Machine-learning estimates for materials that may not exist

| Crystal | Space group | System | Theory | Result |
|---|---|---|---|---|
| GaIn3Mg3Ni2Sb2 | Pmmn | - | ML-DFT (r2SCAN) | density 6.24 g/cm³ |
| Ra2Mg3Al4SO10 | P-1 | - | ML-DFT (r2SCAN) | vibrational free energy (1000 K) -213 meV/atom |
| Hf2Os15Pt12Zr | I-4m2 | - | ML-DFT (r2SCAN) | least unscreened plasma energy over polarisations 2.57 eV |
| O26Si4Sr3Ta6 | P-62m | - | ML-DFT (r2SCAN) | predicted gap slope with log volume -4.81 eV |
| Y2InSn3 | Amm2 | - | ML-DFT (r2SCAN) | reflectance (dip in reflectance) 53.4 % |
| Sn2TeSe | R-3m | - | ML-r2SCAN+rVV10 | Young's modulus 80 GPa |
| AsCu6GaTi3 | R3m | - | ML-DFT (r2SCAN) | interband ε2 (0.75 eV) 40.5 |
| Cs2LiGaN2 | Ibam | - | ML-r2SCAN+rVV10 | electron mass (along c) 0.44 m_e |
| ordered Mg0.2Cd0.8S | R3m | at 300 K | ML-r2SCAN+rVV10 | isochoric heat capacity 1.55 MJ/(m³ K) |
| Al4LaNi2Ru | R-3m | - | ML-DFT (r2SCAN) | absorption of a small sphere in water (700 to 1350 nm) 6.19 μm²/μm³ |
| Ba3S4Se4Sr3Zr | P-4b2 | at 300 K | ML-r2SCAN+rVV10 | lattice thermal diffusivity 2.09 mm²/s |
| NaPd2Pt3 | P6/mmm | - | ML-DFT (r2SCAN) | interband ε2 (2 eV) 19.3 |